Output of a DFT surrogate for real and hypothetical materials (not simulated directly):

| formula | symmetry | system | theory | result |
|---|---|---|---|---|
| Ti host with La solute at T = 650 K | - | - | ML-r2SCAN | ΔG_seg at grain boundaries -0.4 eV |
| Sc | Fm-3m | dilute Fe dopant | ML-r2SCAN | solution energy E_sol (elemental solute reference) 0.7 eV |